# A fitted model's guesses for materials that may not exist (not calculations)

[ML-r2SCAN meta-GGA] orthorhombic Rb2PbCl4 (Pbam, No. 55): volume = 34 Å³/atom
[ML-r2SCAN meta-GGA] orthorhombic Ba3Cu5 (Cmcm, No. 63): absorptive part of the interband relative permittivity at 0.75 eV = 42